Estimated by a model fitted to DFT

Calculations on S on O's site next to Te on O's site in bixbyite Y2O3 with ML-predicted HSE06 (remark: shallow levels aren't counted) yield an energy of the +2/0 transition above the valence band top of 2.2 eV.
Calculations on arsenic replacing a nitrogen atom paired with substitutional beryllium on the silicon sublattice in beta-Si3N4 with surrogate HSE06 yield a binding energy for all-neutral constituents of 3.65 eV.
With ML-estimated HSE06, we obtain for interstitial Cu immediately neighbouring Zn at a site normally held by Ge in α-quartz GeO2 (P3121) a neutral binding energy of 5.74 eV.
With surrogate HSE06, we obtain for the B_C-Hf_C pair in 4H-SiC a pair binding energy for a Fermi level at mid-gap of 0.67 eV.